In$_{0.42}$Sn$_{0.4}$Si$_{0.18}$O$_{1.79}$ glass by ML-r²SCAN+rVV10 (remark: a learned potential made the glass) -> mass density ρ$_{m}$ 5.97 g/cm³
glassy Ta$_{0.59}$Ti$_{0.41}$ by ML-r2SCAN (remark: a learned potential made the glass) -> mass density ρ$_{m}$ 11.78 g/cm³